Neural-network predictions for possibly hypothetical materials (not simulated directly):

formula, method, remark, mean coordination of the cations
amorphous Al71Ca29 oxynitride with 50% N, ML-r2SCAN+rVV10, a learned potential made the glass, 4.5
glassy Ti0.56Si0.26Ta0.18OxNy (N/(N+O) = 0.18), ML-r2SCAN+rVV10, a learned potential made the glass, 5.0
glassy Al0.65Si0.35OxNy (N/(N+O) = 0.32), ML-r2SCAN+rVV10, a learned potential made the glass, 4.2
amorphous Si0.47Ge0.46Zr0.07Ox, ML-r2SCAN+rVV10, a learned potential made the glass, 4.1
glassy Ti0.48Al0.37Ge0.15O1.815, ML-r2SCAN+rVV10, a learned potential made the glass, 5.1
amorphous Hf84Y10B6 oxide, ML-r2SCAN+rVV10, a learned potential made the glass, 6.3
glassy Si0.7Al0.27Y0.03OxNy (N/(N+O) = 0.3), ML-r2SCAN+rVV10, a learned potential made the glass, 4.1
amorphous Si70Ti20Ca6Zn4 oxide, ML-r2SCAN+rVV10, a learned potential made the glass, 4.3
glassy Al0.56Zr0.2La0.13Ti0.11O1.655, ML-r2SCAN+rVV10, a learned potential made the glass, 5.4
glassy Te0.55Si0.4P0.05O2.025, ML-r2SCAN+rVV10, a learned potential made the glass, 4.1
glassy La0.68B0.27Ca0.05O1.475, ML-r2SCAN+rVV10, a learned potential made the glass, 6.0
glassy Si0.92Ba0.05Ge0.03O1.95, ML-r2SCAN+rVV10, a learned potential made the glass, 4.1
glassy Zn0.59Zr0.41O1.41, ML-r2SCAN+rVV10, a learned potential made the glass, 5.1
amorphous Nb56Fe24Sc20 oxide, ML-r2SCAN+rVV10, a learned potential made the glass, 5.6
amorphous Sn47K34Ba19 oxide, ML-r2SCAN+rVV10, a learned potential made the glass, 5.8
amorphous Si96Hf4 oxynitride with 15% N, ML-r2SCAN+rVV10, a learned potential made the glass, 4.0